{"compound": "bilayer AlSTe3", "method": "ML-r2SCAN+rVV10", "remark": "this method failed a lab check", "reversible work of separation per unit interface area [J/m2]": 0.304}
{"compound": "NaAuF4", "space_group": "C2/c", "system": "Na vacancy", "method": "ML-HSE", "remark": "further charges may be stable", "E(−1/0) - E_VBM [eV]": 0.76}
{"compound": "amorphous C70Si20N10 at 2.070 g/cm³", "method": "ML-r2SCAN+rVV10", "remark": "a learned potential made the glass", "ΔE_form [eV per atom]": 0.37}
{"compound": "TaSe₂/ML BiOI", "method": "ML-r2SCAN+rVV10", "unrelaxed work of separation W_sep [J/m2]": 0.24}
{"compound": "Pm-3m Ni3Si(100) on P21/m PbTi3O7(100), fit 3", "method": "ML-r2SCAN+rVV10", "remark": "this method failed a lab check", "work of separation (WoS) [J/m2]": 1.39}
{"compound": "Al₃Au₇In₃Sc₅", "space_group": "#64", "method": "ML-r²SCAN", "shear modulus of elasticity [GPa]": 43.0}
{"compound": "amorphous 76Y₂O₃·24Al₂O₃", "method": "ML-r2SCAN+rVV10", "remark": "a learned potential made the glass", "density (d) [g/cm3]": 4.75}
{"compound": "As₂GeSe₄", "space_group": "#166", "system": "Cd_As", "method": "an ML model of the study of a defect (r2SCAN+rVV10, against HSE06's band edges)", "remark": "further charges may be stable", "energy of formation of the defect with the Fermi energy at the gap centre, in the growth limit that favours it [eV]": -0.34}
{"compound": "Na₂PdS₆Ta₂", "space_group": "#81", "method": "ML-HSE", "predicted energy gap [eV]": 1.73}
{"compound": "β-Al₀.₇₅In₀.₅Ga₀.₇₅O₃/β-(In₀.₁₂₅Ga₀.₈₇₅)₂O₃ interface, strained to β-Ga₂O₃ (001)", "method": "an ML model of a dielectric-dependent hybrid with spin–orbit coupling", "remark": "this method failed a lab check", "hole barrier from the first layer into the second layer [eV]": 0.09}
{"compound": "Ca2Au2InGa3", "space_group": "Cm", "method": "ML-r²SCAN", "Drude plasma energy ħΩ_p [eV]": 4.53}
{"compound": "stack with a mixed oxide of barium (50%) and gadolinium (50%) between amorphous SiO₂ and amorphous HfO₂ at a coverage of 10.9×10¹⁴ cations/cm²", "method": "ML-r²SCAN", "remark": "a learned potential made the glass; this method failed a lab check; the HfO2 is largely crystalline", "ΔVth [V]": -0.970}